compound, symmetry, case, theory, adsorption energy of F by r2SCAN [eV]
Zr5V4Hg4C5, Pba2, (110) surface, ML-r2SCAN, -2.65